Machine-learning estimates, not calculations

Compound  Symmetry  System  Theory  Binding energy (positive if they attract) (Y_Hf(-1) + N_i(+2) → Y_Hf–N_i(+1)) [eV]
monoclinic HfO2  P21/c  Y_Hf-N_i complex  surrogate HSE06  0.77